Meanwhile, the ML-estimated band gap of Al0.9Ga0.1As0.65Sb0.35 is 1.5 eV.
Meanwhile, the ML-estimated band gap of AlNbMg2O6 is 4.8 eV.